Machine-learning estimates, not calculations

| formula | functional | remark | result |
|---|---|---|---|
| Fm-3m LiBr(110) on F-43m SiC(110) | estimated r2SCAN+rVV10 | - | work of interfacial separation 0.74 J/m^2 |
| interface between tungsten(110) and O-terminated PtCoO2(01−11) (delafossite type) | estimated r2SCAN+rVV10 | this method has passed no lab check, and failed one on pairs that react | work of separation (WoS) 3.71 J/m^2 |
| NaInSe2(10-14)/beryllium selenide (100) stack | estimated r2SCAN+rVV10 | - | work of interfacial separation 0.62 J/m^2 |
| lutetium stannate (110)/Sr3BiN(110) stack | estimated r2SCAN+rVV10 | - | work of interfacial separation 1.63 J/m^2 |
| Hf3Si2(100)/calcium bromide (100) stack | estimated r2SCAN+rVV10 | this method failed a lab check: work of separation | work of interfacial separation 0.96 J/m^2 |
| Ru(0001) on Ti-ended Ti3AlC2(0001) (312 MAX structure) | estimated r2SCAN+rVV10 | this method has passed no lab check, and failed one on pairs that react | work of separation (WoS) 5.51 J/m^2 |
| ScPd3(111)/Ti3AlC(100) stack | estimated r2SCAN+rVV10 | - | work of interfacial separation 3.29 J/m^2 |
| beryllium(10-10)/copper(100) stack | estimated r2SCAN+rVV10 | - | work of interfacial separation 3.48 J/m^2 |
| platinum(110)/La2TiO5(001) stack | estimated r2SCAN+rVV10 | this method failed a lab check: work of separation | work of interfacial separation 2.03 J/m^2 |
| ytterbium disilicide (11-20)/Ni3Sn4(20-1) stack | estimated r2SCAN+rVV10 | - | work of interfacial separation 2.07 J/m^2 |
| SrMg(110)/Ti2AlN(0001) stack | estimated r2SCAN+rVV10 | - | work of interfacial separation 2.26 J/m^2 |
| dysprosium(10-10)/BaMg2P2(0001) stack | estimated r2SCAN+rVV10 | this method failed a lab check: work of separation | work of interfacial separation 1.44 J/m^2 |
| cobalt digermanide (110)/lanthanum oxybromide (001) stack | estimated r2SCAN+rVV10 | this method failed a lab check: work of separation | work of interfacial separation 0.38 J/m^2 |
| PtIn2(110)/silver(111) stack | estimated r2SCAN+rVV10 | - | work of interfacial separation 1.84 J/m^2 |
| rhombohedral germanium telluride (11-20)/SrZn2As2(10-11) stack | estimated r2SCAN+rVV10 | - | work of interfacial separation 0.49 J/m^2 |
| interface between iridium(111) and barium sulfate (100) (baryte type) | estimated r2SCAN+rVV10 | this method failed a lab check: a work of adhesion's change between two substrates | work of separation (WoS) 0.57 J/m^2 |
| CoGa(111)/diiridium phosphide (111) stack | estimated r2SCAN+rVV10 | - | work of interfacial separation 5.11 J/m^2 |
| MgAu(110)/lanthanum gallate (001) stack | estimated r2SCAN+rVV10 | this method failed a lab check: work of separation | work of interfacial separation 1.49 J/m^2 |
| I4/mcm CuAl2(110) on I4/mcm Ta2Ni(110) | estimated r2SCAN+rVV10 | - | work of interfacial separation 4.76 J/m^2 |
| pentatitanium trisilicide (10-10)/rhodium(100) stack | estimated r2SCAN+rVV10 | - | work of interfacial separation 5.74 J/m^2 |
| copper germanium telluride (010)/molybdenum(110) stack | estimated r2SCAN+rVV10 | - | work of interfacial separation 2.45 J/m^2 |
| InGaO3(0001)/chromium tribromide (0001) stack | estimated r2SCAN+rVV10 | - | work of interfacial separation 0.28 J/m^2 |
| MgPd(100)/barium hydride iodide (001) stack | estimated r2SCAN+rVV10 | this method failed a lab check: work of separation | work of interfacial separation 0.76 J/m^2 |
| interface between zinc(0001) and TiO2-terminated strontium titanate (001) (cubic perovskite type) | estimated r2SCAN+rVV10 | this method failed a lab check: a work of adhesion's change between two substrates | work of separation (WoS) 0.69 J/m^2 |
| R-3m NiCl2(0001) on Pnma GeSe(100) | estimated r2SCAN+rVV10 | - | work of interfacial separation 0.29 J/m^2 |
| Mo3B2(201)/Ni3Sn4(001) stack | estimated r2SCAN+rVV10 | - | work of interfacial separation 2.81 J/m^2 |
| titanium disilicide (021) [Cmcm]/rhombohedral lanthanum aluminate (11-20) stack | estimated r2SCAN+rVV10 | this method failed a lab check: work of separation | work of interfacial separation 1.39 J/m^2 |
| Ni3Sn4(100)/platinum silicide (101) stack | estimated r2SCAN+rVV10 | - | work of interfacial separation 2.95 J/m^2 |
| ruthenium monosilicide (100)/bismuth phosphate (10-10) stack | estimated r2SCAN+rVV10 | - | work of interfacial separation 1.2 J/m^2 |
| actinium(100)/Zr3Te(100) stack | estimated r2SCAN+rVV10 | - | work of interfacial separation 2.16 J/m^2 |
| P21/c Sr2B2O5(100) on R-3c InF3(01-12) | estimated r2SCAN+rVV10 | - | work of interfacial separation 1.24 J/m^2 |
| technetium(10-10)/diiridium phosphide (110) stack | estimated r2SCAN+rVV10 | - | work of interfacial separation 4.32 J/m^2 |